Formula, Space group, System, Method, Remark, Result
CdSe(000-1)/ErAs interface, -, -, ML-r²SCAN, -, specific interface energy γ_i -0.52 J m⁻²
Fd-3m PrMg2(110) on Pna21 ZnSiN2(120), -, -, ML-r²SCAN+rVV10 with HSE06 band edges, this method failed a lab check; 4f levels left out, n-type barrier height 2.21 eV
Na3Co3MnO8, "R-3m, rhombohedral", "neutral vacancy on the Na sublattice (V_Na), under sodium-rich conditions", ML-r²SCAN+U, -, E_f 3.71 eV
Ca6HfO8, "Fm-3m, cubic", Zr on the Hf site (Zr_Hf), ML-r²SCAN with HSE06 band edges, further charges may be stable, (0/-) acceptor level above the valence band 5.87 eV
La2FeN3, Immm, "interstitial N, in the growth that favours it most", ML-r²SCAN with HSE06 band edges, further charges may be stable, defect formation enthalpy with the Fermi energy at midgap 2.05 eV
FeCoAs3Te, P21, C on As's site, ML-DD-RSH-CAM, further charges may be stable, (0/-) acceptor level above the valence band 0.51 eV
melt-quenched amorphous aluminum germanium oxide (Al0.55Ge0.45O1.725), -, -, ML-r²SCAN with HSE06's shift, a learned potential made the glass; this method failed a lab check, estimated Tauc band gap 4.56 eV
Pb2InO3I, "P4/nmm, tetragonal", -, ML-r²SCAN, -, ε_s 21.5
β-Zn(OH)Cl, -, -, ML-HSE, -, estimated electronic band gap 5.11 eV
BaTi4O9, "Pmmn, orthorhombic", Sb on the O site (Sb_O), ML-r²SCAN with HSE06 band edges, further charges may be stable, (+/0) donor level above the valence band 3.27 eV
Zn6GeSb2Au9, "R3m, rhombohedral", -, ML-r²SCAN, -, estimated electronic band gap 0.00 eV
Ge5Se4S, Cmcm, (010) surface, ML-r²SCAN+rVV10, -, electron work function 4.45 eV